Estimated by a model fitted to DFT

UO2F2 (0001) with a cubic CdS (111)A overlayer
functional: ML-estimated r2SCAN+rVV10
W_sep: 0.31 J/m²

TiSi (110) with a MoP (10-11) overlayer
functional: ML-estimated r2SCAN+rVV10
W_sep: 3.13 J/m²

KCl (100) with a Cd (10-10) overlayer
functional: ML-estimated r2SCAN+rVV10
remark: this method failed a lab check: work of separation
W_sep: 0.26 J/m²

Li3NbO4 (110) with an In (110) overlayer
functional: ML-estimated r2SCAN+rVV10
remark: this method failed a lab check: work of separation
W_sep: 0.51 J/m²

Nd2O3 (0001) with a Co2MnSi (211) overlayer
functional: ML-estimated r2SCAN+rVV10
remark: this method failed a lab check: work of separation
W_sep: 1.56 J/m²

CuGaS2 (101) with a WSi2 (001) overlayer
functional: ML-estimated r2SCAN+rVV10
remark: this method failed a lab check: work of separation
W_sep: 1.56 J/m²

Ba2ZnBi2 (010) with a V2C (110) overlayer
functional: ML-estimated r2SCAN+rVV10
remark: this method failed a lab check: work of separation
W_sep: 1.42 J/m²

F-43m CdTe(100) on I4/mmm Na2HgO2(001)
functional: ML-estimated r2SCAN+rVV10
W_sep: 0.37 J/m²

Ti8C5 (01-12) with a cubic TaN (100) overlayer
functional: ML-estimated r2SCAN+rVV10
W_sep: 4.53 J/m²

rhombohedral GeTe (11-20) with a Pt (111) overlayer
functional: ML-estimated r2SCAN+rVV10
remark: this method failed a lab check: work of separation
W_sep: 2.45 J/m²

MoO2 (100) covered by Ni (001)
functional: ML-estimated r2SCAN+rVV10
remark: this method has passed no lab check, and failed one on pairs that react
W_sep: 2.3 J/m²

P-3m1 Ta2C(0001) on C2/m Pt3Si(110)
functional: ML-estimated r2SCAN+rVV10
W_sep: 5.64 J/m²

Fm-3m NbN(100) on F-43m AlSb(100)
functional: ML-estimated r2SCAN+rVV10
remark: this method failed a lab check: work of separation
W_sep: 1.47 J/m²

LaInO3 (100) with a LaYO3 (100) overlayer
functional: ML-estimated r2SCAN+rVV10
W_sep: 2.68 J/m²

NiTe2 (0001) with an YSi (010) overlayer
functional: ML-estimated r2SCAN+rVV10
W_sep: 1.63 J/m²

Nb3B2 (100) with an YNi2 (110) overlayer
functional: ML-estimated r2SCAN+rVV10
W_sep: 4.38 J/m²